Estimated by a model fitted to DFT

At the ML-estimated HSE06 level, an extra Cr atom between lattice sites directly beside substitutional Ta on the Mo site in 2H-MoS2 (remark: shallow levels aren't counted) shows a thermodynamic charge transition level (+1/0) from the valence band of 1.19 eV. According to ML-predicted HSE06, the B_Hf-La_Hf pair in monoclinic HfO2 (P21/c) has a binding energy for B_Hf(-2) + La_Hf(-1) → B_Hf–La_Hf(-3) of 0.25 eV. According to surrogate HSE06, substitutional Pt on the Si sublattice paired with an extra, interstitial Co atom in diamond cubic Si has a binding energy evaluated at the conduction band's bottom of 1.22 eV. At the ML-estimated r2SCAN level, interstitially diffusing Br [-1] in zinc-blende ZnSe shows a migration barrier of 0.82 eV. According to ML-estimated HSE06, Ag on Ga's site next to Si on Ga's site in zinc-blende GaSb (F-43m) has an equilibrium binding energy at the valence band's top of 0.23 eV. At the surrogate HSE06 level, a Mg atom occupying an In site beside B on the In site in bixbyite In2O3 (remark: shallow levels aren't counted) shows a transition level above valence band (+1/0) of 0.67 eV. At the ML-predicted HSE06 level, a complex of the N_C substitutional defect and the Sn_Si substitutional defect at nearest-neighbour separation in 4H-SiC shows a binding energy (positive if they attract) (N_C(+1) + Sn_Si(0) → N_C–Sn_Si(+1)) of 0.15 eV. According to ML-estimated HSE06, the Li_Si-Cu_i pair in orthorhombic Si2N2O has a Fermi-level-dependent binding energy at the conduction band's bottom of -0.39 eV.